# Predictions of a model fitted to DFT for possibly hypothetical materials (not calculations)

ML-r²SCAN+rVV10 gives Fr3KTe2 in P-4m2 a basal-plane hole effective mass of 2.84 m₀.
ML-DFT (r2SCAN) gives Ca2BN2Br in P-3 a basal-plane hole effective mass of 4.7 m₀.
ML-r²SCAN+U+rVV10 gives CsCr7H14WCl27 in P6_3/mmc a basal-plane hole effective mass of 15.9 m₀.
ML-DFT (r2SCAN) gives K2GeTe3O12 in R-3m a basal-plane hole effective mass of 5.0 m₀.
ML-r²SCAN+rVV10 predicts that NaKSbCl6 in P-31c has a basal-plane hole effective mass of 20.0 m₀.
ML-DFT (r2SCAN) gives Sr3Y2WO9 in P-3m1 a basal-plane hole effective mass of 1.70 m₀.
ML-DFT (r2SCAN) predicts that Na3HTe in P6_3/mmc has a basal-plane hole effective mass of 1.56 m₀.
ML-r²SCAN+rVV10 predicts that Ba3ZnNpS6 in R-3c has a basal-plane hole effective mass of 11.2 m₀.